Learned estimates of DFT results for possibly hypothetical materials (not first-principles results)

ML-DFT-r2SCAN run on (001) Ca₂Hf₄C₃O₃ surface (P2₁/m) finished: work function φ = 2.58 eV